formula	symmetry	case	functional	remark	result
HfW2/AlSb(110)	-	-	ML-r2SCAN	-	interfacial energy σ 0.91 J m⁻²
Li3InO3	P-31c	F on O's site, in the growth that favours it most	ML-r2SCAN with HSE06 band edges	further charges may be stable	midgap formation energy 0.11 eV
Ca3Ga4O9	Cmm2, no. 35	neutral O vacancy, in the oxygen-rich limit	ML-r2SCAN	-	energy of formation 4.06 eV
amorphous Fe56Ta17B27 (at.%)	-	-	ML-r2SCAN	a learned potential made the glass	energy of formation -0.04 eV/atom
CdLi3N4	Pm-3m, no. 221	-	ML-r2SCAN, from the Fermi surface	-	mean intraband plasma frequency 4.14 eV
CaHgTi2O6	P4_22_12, no. 94	-	ML-r2SCAN	-	directionally averaged lattice thermal conductivity κ_l at room temperature for a monoisotopic composition (Peierls–Boltzmann equation, r2SCAN) 2.38 W/(m K)
Ag(111) contact to GaPO4(10-12)	-	-	ML-r2SCAN+rVV10 with HSE06 band edges	this method failed a lab check	Schottky barrier height for electrons 2.72 eV
Y6Ni2Cu	P-62m, no. 189	-	ML-r2SCAN+rVV10	-	ħω_p 2.33 eV